Machine-learning estimates, not calculations

wurtzite AlN (P63mc), nearest-neighbor pair of a N interstitial and Ca replacing an Al atom
functional: ML-estimated HSE06
energy released by the reaction Ca_Al(-1) + N_i(-3) → Ca_Al–N_i(-4): -0.8 eV

BAs, mobile interstitial Au carrying total charge +1, zinc-blende
functional: surrogate r2SCAN
diffusion barrier: 1.11 eV